# Estimates from a network trained on simulations for known or invented materials (not calculations)

With ML-r²SCAN+SOC, we obtain for C20H10CoN12 (P-1) a valence-band spin splitting of 0.00 meV.
Calculations on Ni3CoIn (P2_1/m) with ML-r2SCAN meta-GGA yield a lowest plasmon excitation energy of 13.0 eV.
With ML-r2SCAN meta-GGA, we obtain for Ba7Zn3Ga12Ir (Fmmm) an ωp,min of 1.33 eV.
With ML-DFT (PBEsol), we obtain for Sn8Mg23CoTe32 (P-42m) a volume per atom of 32.9 Å^3/atom.
With ML-r²SCAN+U, we obtain for TlCo(SO4)2 (Pnnm) a κL,min of 0.818 W/m·K.
Calculations on IrPdAs (P4/nmm) with ML-r2SCAN meta-GGA yield a reflectivity (650 nm) of 53.8 %.
Calculations on MgIrRhO4 (Imma) with ML-r²SCAN+U yield a spontaneous magnetization of 0.006 T.
With ML-r2SCAN meta-GGA, we obtain for Sn2VPd (P4mm) a Pugh ratio (K/G) of 2.27.
Calculations on ordered ZnSe0.25S0.75 (Pmn2_1) with ML-r²SCAN+rVV10 yield a highest zone-centre LO frequency of 343 cm^-1.
Calculations on NiTlNO5 (Pmn2_1) with ML-r²SCAN+U+rVV10 shifted to the HSE06 gap yield a 589 nm refractive index of 2.08.
With ML-r²SCAN+SOC, we obtain for C4H16B5NO11 (P1) a valence-band linear Rashba/Dresselhaus spin-splitting coefficient of 0.0486 eV Å.
With ML-r²SCAN+SOC, we obtain for nickel hydrazinium sulfate (P-1) a conduction-band spin-splitting coefficient α of 0.0000 eV Å.
Calculations on Li on Sr's site in SrCaO2 (I41/amd) (in the growth that favours it most) with ML-r²SCAN with HSE06 band edges (remark: further charges may be stable) yield a defect formation energy at the valence band maximum (q = +2) of 1.39 eV.
Calculations on Tl2NiBr3F (C2/m) with ML-r²SCAN+U shifted to the HSE06 gap yield a direct absorption coefficient at 589 nm of 0.0 per μm.
Calculations on Ti2TaC2 (R-3m) with ML-r2SCAN meta-GGA yield an elastic constant C11 of 434 GPa.
With ML-r2SCAN meta-GGA, we obtain for KSbBrF3 (I-42m) a vl of 2.80 km s⁻¹.
With ML-r²SCAN+rVV10, we obtain for C19H24V4O2 (P1) a Debye temperature (ΘD) of 320 K.
Calculations on Na3BeMnN3 (R-3) with ML-r2SCAN meta-GGA yield a splitting between the lowest CB and the next like-spin CB of 0.04 eV.
With ML-r²SCAN+U, we obtain for NaPuMo2O8 (I-4) an estimated minimum direct band gap of 1.14 eV.
Calculations on PdICl3 (C2/m) with ML-r²SCAN+rVV10 shifted to the HSE06 gap yield a birefringence at 589 nm of 1.69.
With ML-r2SCAN meta-GGA, we obtain for Ag6InSb (Pmm2) (remark: probably metallic, and in good metals electrons carry most of the heat) a κL,min of 0.525 W/m·K.
With ML-r2SCAN meta-GGA, we obtain for BaIn4Ga (Cmcm) an elastic constant C12 of 29 GPa.
Calculations on Tl4Se2Si (Cmcm) with ML-r²SCAN+rVV10 yield a real permittivity ε′ at 633 nm of 8.3.
With ML-r²SCAN+rVV10 shifted to the HSE06 gap, we obtain for N14H19BiF2O3 (P-1) a double refraction at long wavelengths of 0.130.